Machine-learning estimates for possibly hypothetical materials.

Calculations on ScZn₅Rh₂Au₂ [P4̄m2] with ML-r²SCAN yield an imaginary dielectric function ε_2 (interband only) at 1.5 eV of 25.
With ML-r²SCAN, we obtain for Y3Al15Ni4Ru2 [P-42m] a reflectance (λ = 633 nm) of 52 %.
With ML-r²SCAN, we obtain for Ni₃Zn₅ [Cmmm] a reflectance (λ = 650 nm) of 56 %.
With ML-r²SCAN, we obtain for VCo₁₁Ga₂Ag₂ [R3̄m] a spin polarisation at the Fermi level of -51 %.